ML-r2SCAN+rVV10 with HSE06 band edges predicts that the interface between RuAl(110) and La₂SiO₅(100) (X1 oxyorthosilicate structure) has an electron barrier of 2.64 eV.